# Values estimated by a neural network for materials that may not exist (not simulated directly)

| Compound | Space group | Theory | Estimated bandgap [eV] |
|---|---|---|---|
| K₂Re₃S₆ | C2/c | ML-r2SCAN | 1.72 |
| (XeCl₂)(N₂O₄) | P-1 | ML-optB86b-vdW | 1.63 |
| InSi₂P | Pnnm | ML-r2SCAN+rVV10 | 0.92 |
| Lu2Mn3Bi4S12 | P-1 | ML-r2SCAN | 1.41 |